Estimates from a network trained on simulations (not simulated directly)

Crystal; Theory; Result
Pbcn Rh2O3(100)/F-43m ZnS(110) junction; ML-r2SCAN+rVV10 with HSE06 band edges; VBO (Rh2O3 relative to ZnS) 0.45 eV
F-43m InP(110) on Fd-3m ZnGa2O4(100); ML-r2SCAN+rVV10 with HSE06 band edges; VBO (InP relative to ZnGa2O4) 2.73 eV
Fm-3m KCl(110) on Pbam Bi2Al4O9(100), fit 2; ML-r2SCAN+rVV10 with HSE06 band edges; VBO (KCl relative to Bi2Al4O9) -1.16 eV
Cc Cu2SiS3(010)/Pm-3m Sr3PAs(110) junction; ML-r2SCAN+rVV10 with HSE06 band edges; VBO (Cu2SiS3 relative to Sr3PAs) -1.34 eV
Fm-3m AgCl(100)/Fddd SrN6(011) junction, fit 2; ML-r2SCAN+rVV10 with HSE06 band edges; VBO (AgCl relative to SrN6) 0.89 eV
Pmc21 AlInN2(100) [wurtzite (11-20)]/F-43m CdSe(110) junction; ML-r2SCAN+rVV10 with HSE06 band edges; VBO (AlInN2 relative to CdSe) -0.43 eV
P63/mmc MgMoN2(0001)/Fd-3m Ge(100) junction, fit 2; ML-r2SCAN+rVV10 with HSE06 band edges; VBO (MgMoN2 relative to Ge) 0.00 eV
C2/m MnPS3(001)/P63mc GaN(10-10) junction; ML-r2SCAN+rVV10 with HSE06 band edges; VBO (MnPS3 relative to GaN) -0.52 eV